These calculated values have been blurred a little, so none is exact.

For an yttrium dopant on a hafnium site neighboring an oxygen vacancy (YHf–VO) in ordered Hf0.5Zr0.5O2 (Pc, atomically ordered alloy), the complex binding energy ((Y_{Hf}–V_{O})⁺¹ formed from Y_{Hf}⁻¹ + V_{O}⁺², > 0 is attractive) expected from approximate DFT-r2SCAN is 0.68 eV.
Going by approximate DFT-r2SCAN, the complex binding energy ((Zn_{Al}–Zr_{Al})⁺¹ formed from Zn_{Al}⁰ + Zr_{Al}⁺¹, > 0 is attractive) for a zinc dopant on an aluminum site neighboring a zirconium dopant on an aluminum site (ZnAl–ZrAl) in wurtzite AlN should be -0.06 eV.
Approximate HSE06 + spin-orbit coupling conduction-band edge of In0.75Al0.25As0.4375P0.5625 above that of InP for InP/In0.75Al0.25As0.4375P0.5625 on InP(001): 0.2 eV.
The complex binding energy ((Zn_{Al}–Cu_{i})⁺² formed from Zn_{Al}⁰ + Cu_{i}⁺², > 0 is attractive) obtained with approximate PBE0 for a zinc dopant on an aluminum site neighboring a copper interstitial defect (Zn_{Al}–Cu_{i}) in alpha-Al2O3 (R-3c) (remark: Zn_Al–Cu_i(+2) can rearrange into a lower defect; Zn_Al–Cu_i can rearrange into a lower defect) is about 1.4 eV.
With exchange and correlation described by approximate r²SCAN+rVV10 with HSE06 band edges, the conduction-band edge of HfS2 above that of ZrNCl for monolayer HfS2 stacked on monolayer ZrNCl is about -0.3 eV.
Going by approximate r²SCAN (Ansatz, on a learned potential's structure, mesh ang: 32), the average segregation energy per defect for a Σ11(113) grain boundary in Cu with O in hole 1 should be -0.7 eV.
Density functional theory with approximate r²SCAN+rVV10 with HSE06 band edges puts the conduction-band edge of BiTeBr above that of phosphorene for monolayer BiTeBr stacked on monolayer phosphorene (remark: unreliable, as it has next to no gap) at about -1.4 eV.
